# Learned estimates of DFT results for known or invented materials (not calculations)

ordered Zr₀.₂₅Ti₀.₇₅Se (No. 65)
functional: ML-r²SCAN, quasi-harmonic to first order
r²SCAN orientation-averaged coefficient of linear thermal expansion at 300 K: 13.5 ppm/°C

amorphous Ge63Mn37 oxynitride with 36% N
functional: ML-DFT (r2SCAN)
remark: a learned potential made the glass
formation energy: -1.61 eV/atom

interface between Fe(110) and rutile-type ZnF₂(110)
functional: ML-r²SCAN+rVV10 with HSE06 band edges
barrier height ΦBn: 1.65 eV

double-layer MoZrTeO₆
functional: ML-r²SCAN+rVV10
remark: this method failed a lab check
reversible work of separation per unit interface area: 0.491 J m⁻²

Ba₄Pr₂Th₂Al₅Co₈ (No. 216)
functional: ML-DFT (r2SCAN)
incompressibility: 50.7 GPa

a-La₃₆.₇Si₂.₈O₆₀.₆
functional: ML-r²SCAN+rVV10
remark: a learned potential made the glass
formation energy: -3.64 eV/atom

junction between InₓGa₁₋ₓAs (x = 0.4375) and Ge on a (110) GaAs substrate
functional: ML-HSE06 with spin–orbit coupling
remark: this method failed a lab check
conduction band offset (Ge relative to In₀.₄₃₇₅Ga₀.₅₆₂₅As): 0.23 eV

HfVTeNO₅ (No. 13), (010)-oriented surface
functional: ML-DFT (r2SCAN)
ionisation energy: 6.59 eV

K₂AgF₃ (No. 71)
functional: ML-DFT (r2SCAN)
E_form: -2.33 eV/atom

ZnNiO₂ (No. 63), nitrogen incorporated on the oxygen sublattice (NO)
functional: ML-hybrid DFT (HSE06)
remark: further charges may be stable
(0/-) acceptor level above the valence band: 0.92 eV

β-Al1.5In0.5O3/β-Al0.5In0.25Ga1.25O3 on β-Al1.25In0.5Ga0.25O3(−201)
functional: an ML model of a dielectric-dependent hybrid with spin–orbit coupling
remark: this method failed a lab check
valence band offset (β-Al₁.₅In₀.₅O₃ relative to β-Al₀.₅In₀.₂₅Ga₁.₂₅O₃): -0.24 eV

monoclinic Pb₂O₃(100) covered by cubic LiBr(100)
functional: ML-r²SCAN+rVV10 with HSE06 band edges
valence band offset (LiBr relative to Pb₂O₃): -0.42 eV

Tl₂Ag₂ThSe₄ (No. 12)
functional: ML-DFT (r2SCAN)
clamped-ion permittivity ε∞ computed with the r2SCAN functional: 8.5

NaBaAgSiO₄ (No. 82)
functional: ML-DFT (r2SCAN)
effective mass of electrons: 0.46 mₑ

YCu₄Si (No. 65), (131)-oriented surface
functional: ML-RPBE
H adsorption energy (RPBE): -0.43 eV

Ga₃GeCN₃ (No. 31), neutral carbon vacancy (VC), C-rich chemical potentials
functional: ML-DFT (r2SCAN)
formation enthalpy: 2.40 eV

LiMgAlSi₃As₆ (No. 9), (101̄)-oriented surface, from the bulk band edges
functional: ML-hybrid DFT (HSE06)
ionisation energy: 5.49 eV

CuCd₂InS₄ (No. 31)
functional: ML-DFT (r2SCAN)
ion-clamped dielectric constant: 6.89

V₃FeN (No. 189), neutral vanadium vacancy (Vac_V), V-rich chemical potentials
functional: ML-DFT (r2SCAN)
formation enthalpy: 2.19 eV

Al₃In₂Ga₂N₇ (No. 14), indium vacancy (VIn)
functional: ML-r²SCAN with HSE06 band edges
remark: further charges may be stable
(+/0) donor level above the valence band: 1.03 eV

Sr₃Fe₃Ge₂SbO₁₄ (No. 150), neutral iron vacancy (VFe), Fe-rich chemical potentials
functional: ML-DFT (r2SCAN)
formation enthalpy: 7.79 eV

Bi₃Sr/amorphous Al₂O₃
functional: ML-DFT (r2SCAN)
remark: a learned potential made the glass
rigid work of separation: 1.12 J m⁻²

BaFeCo₃Pb₃F₂₀ (No. 161)
functional: ML-r²SCAN+rVV10
hole effective mass mh*: 7.0 mₑ

Li₃P₇ (No. 19), germanium incorporated on the phosphorus sublattice (GeP)
functional: ML-r²SCAN with HSE06 band edges
remark: further charges may be stable
(0/-) acceptor level above the valence band: 0.48 eV

Mg4Cu2In5 (P2/m)
functional: ML-DFT (r2SCAN)
predicted VBM–CBM gap: 0.00 eV

amorphous Zn52Hf48 oxynitride with 38% N
functional: ML-r²SCAN+rVV10
remark: a learned potential made the glass
Young's modulus: 125 GPa

Ta₈Fe₇Te₂₄ (No. 38)
functional: ML-r²SCAN+rVV10
shear modulus μ: 20.5 GPa

NbVO₄ (No. 12), (311̄)-oriented surface, from the bulk band edges
functional: ML-hybrid DFT (HSE06)
ionisation energy: 6.28 eV

Zn₇TcAg₇Pt₂ (No. 47)
functional: ML-DFT (r2SCAN)
predicted VBM–CBM gap: 0.00 eV

Rb₄AlF₇ (No. 2)
functional: ML-r²SCAN+rVV10
predicted VBM–CBM gap: 6.56 eV

Au₃Pt₂Si₂ (No. 57), neutral gold vacancy (VAu), Au-rich chemical potentials
functional: ML-DFT (r2SCAN)
formation enthalpy: 0.42 eV

amorphous silicon-sulfur (32 at.% Si and 68 at.% S)
functional: ML-r²SCAN+D3
remark: a learned potential made the glass
formation energy: -0.62 eV/atom